compound, space group, system, functional, remark, result
"Ga0.75In0.25As–AlSb0.875As0.125 heterointerface, pseudomorphic on In0.81Al0.19As(001)", -, -, ML-HSE06 + SOC, this method failed a lab check, conduction band step from In0.25Ga0.75As to AlAs0.125Sb0.875 1.09 eV
YErRu2Pt3(100) slab, "I4mm, no. 107", -, ML-r2SCAN, -, work function φ 4.02 eV
Ac2AgAsO2, "P63/mmc, no. 194", -, ML-r2SCAN, -, B0 88 GPa
BeAs2N4, Fd-3m, -, ML-r2SCAN, -, r2SCAN electronic dielectric constant 6.64
CaSr3Bi2O, "I4mm, no. 107", -, "ML-HSE06 with spin-orbit coupling where it matters, over all directions", -, me* 0.223 mₑ
Pb12O17, "P1, no. 1", "O_Pb + Pb_O antisite pair, charge: 0", ML-r2SCAN, -, defect formation energy E_form of a closely spaced antisite pair 4.30 eV
amorphous Si68Sr19Al13 oxynitride with 35% N, -, -, ML-r2SCAN, a learned potential made the glass, per-atom formation energy -2.33 eV/atom
YScNi5Pt5(102) slab, "I4mm, no. 107", -, ML-r2SCAN, -, work function φ 4.25 eV
"potassium scandium barium oxide glass (Sc/(K+Sc+Ba) = 0.41, Ba/(K+Sc+Ba) = 0.17)", -, -, ML-r2SCAN with HSE06's shift, a learned potential made the glass; this method failed a lab check, estimated Tauc gap 4.38 eV
RbHgAsO4, "P-1, no. 2", -, ML-r2SCAN, -, estimated bandgap energy 2.28 eV
Zr3Sc8Ti10Zn6, "P4/mmm, no. 123", -, ML-r2SCAN, -, Drude plasma frequency 1.81 eV
Tl2Ti2O7, "P21/m, no. 11", -, ML-r2SCAN, -, modulus of rigidity (G) 44.3 GPa